## Ba2O5Te in #15
ML-r²SCAN results
widest phonon gap: 28 cm-1

## Ac2O12S3 in #15
ML-r²SCAN results
widest phonon gap: 318 cm-1